## BaCa2Se3 in Pnn2
ML-r²SCAN results
electronic permittivity: 5.09

## YRh/diamond(111) stack
ML-r2SCAN with HSE06 band edges results
remark: this method failed a lab check
electron barrier: 4.14 eV

## Ca7Hf7ThRu2 in Amm2
ML-r²SCAN results
energy of formation: -0.04 eV/atom

## melt-quenched amorphous Si–Sr–Ti–O–N (29 at.% Si, 8 at.% Sr, 5 at.% Ti, 21.4 at.% O and 36.5 at.% N)
ML-r2SCAN+rVV10 results
remark: a learned potential made the glass
Young's modulus: 131 GPa

## amorphous Si61Ge17W12Mg10 oxide
ML-r2SCAN+rVV10 results
remark: a learned potential made the glass
formation energy: -2.62 eV/atom

## NbAu2/Si(001) stack
ML-r²SCAN results
interface energy: 0.91 J/m²

## TiRu/ZnTe(001) stack
ML-r2SCAN with HSE06 band edges results
remark: this method failed a lab check
electron barrier: 1.30 eV

## NaTaO3–KNbO3 heterointerface, pseudomorphic on NaTa0.5Sb0.5O3(001)
an ML model of a dielectric-dependent hybrid + SOC results
remark: this method failed a lab check
hole barrier from the first layer into the second: -0.33 eV

## Fm-3m CaF2(110) on P213 CoSi(110)
ML-r2SCAN+rVV10 results
remark: this method failed a lab check
work of separation: 0.64 J/m²

## Ba2As6O11(01-3) surface in P-1, from the bulk band edges
ML-HSE results
ionization energy: 6.22 eV

## Sr12Ga14O33 in I-4
ML-HSE results
electronic permittivity: 2.96

## Rb3Y2ScSe3S3 in C2/m
ML-r²SCAN results
mean lattice thermal conductivity with one isotope of each element at 300 K by the Boltzmann equation in r2SCAN: 2.49 W/(m K)

## BaCa2PtO5 in Immm
ML-r²SCAN results
static permittivity: 17.4

## Sc12Zr10GeSnO42 in P1
ML-r²SCAN results
estimated band gap: 4.43 eV

## amorphous Al2O3–Ir3V interface
ML-r²SCAN results
remark: a learned potential made the glass; this method failed a lab check
effective work function: 4.76 eV

## In3NiAu2Zn3 in P-62m
ML-r²SCAN results
plasma frequency: 6.16 eV